Machine-learning estimates for real and hypothetical materials (not simulated directly)

Formula  Space group  Case  Theory  Remark  Result
CaThSb2  R-3m  -  ML-r2SCAN+rVV10  -  rigidity modulus 30.7 GPa
GdK2O8RbTa2  P-3m1  -  ML-r2SCAN  -  estimated band gap 4.82 eV
O4SnTi  Cm  point defect F_{O}, in the growth that favours it most  ML-r2SCAN with HSE06 band edges  further charges may be stable  formation energy with the Fermi level at midgap -1.00 eV
In0.75Al0.25As/In0.375Al0.625Sb on In0.375Ga0.625Sb(001)  -  -  ML-HSE06 with spin–orbit coupling  this method failed a lab check  conduction-band offset (In0.375Al0.625Sb minus In0.75Al0.25As) 1.18 eV
TmMg2  Fd-3m  (100) surface  ML-r2SCAN  -  work function Φ 3.39 eV
AsBaO4  P4/mmm  -  ML-r2SCAN  without LO-TO splitting  highest optical phonon frequency at Γ 868 1/cm
Cl2Sr2Te  P2/c  -  ML-r2SCAN+rVV10  -  hole effective mass m_p* 1.20 m0
Ga2S3  Cc  point defect Zn_{Ga}  ML-HSE06  further charges may be stable  acceptor ionization energy (0/-1) 0.60 eV
As2BaCdMg  P-1  temperature: 300  ML-r2SCAN+rVV10  -  isotopically pure average lattice thermal conductivity at 300 K (r2SCAN, BTE) 1.82 W/m-K
C14H20N4S  P21  -  ML-HSE06 with spin-orbit coupling where it matters, averaged at 300 K, over all directions  -  avg. m_h* at the HSE06 level 9.2 m0
junction between In0.375Ga0.625As and AlAs, strained to GaSb (110)  -  -  ML-HSE06 with spin–orbit coupling  this method failed a lab check  conduction-band offset (AlAs minus In0.375Ga0.625As) 0.88 eV
Sr3Zn11Ag28Ir2Au7  Amm2  (010) surface  ML-r2SCAN  -  work function Φ 4.00 eV
RbAgMgS2  Cmme  (241) surface, from the bulk band edges  ML-r2SCAN  -  VBM depth below vacuum 4.76 eV
Rb2Bi2MnS5  P63mc  -  ML-r2SCAN+rVV10  -  CBM effective mass 0.43 m0
Fe4O9Y2 (100) surface  Pbam  from the bulk band edges  ML-HSE06  -  VBM depth below vacuum 5.90 eV
Cu2GdGe2 (105) surface  I4/mmm  -  ML-r2SCAN  -  work function Φ 3.77 eV